Surrogate-model predictions

With surrogate r²SCAN+rVV10, we obtain for Fm-3m TbTe(100) on I23 Bi12GeO20(100) (remark: this method failed a lab check: work of separation) a work of separation of 1.44 J/m².

Calculations on a film of Ni3Ge(110) on Cu3Al(100) with surrogate r²SCAN+rVV10 yield a work of separation of 3.91 J/m².

With surrogate r²SCAN+rVV10, we obtain for a film of LiZn(110) on tetragonal GeO2(110) (remark: this method failed a lab check: work of separation) a work of separation of 1.96 J/m².

With surrogate r²SCAN+rVV10, we obtain for a film of KAlF4(001) on Ba3GeO(010) a work of separation of 0.37 J/m².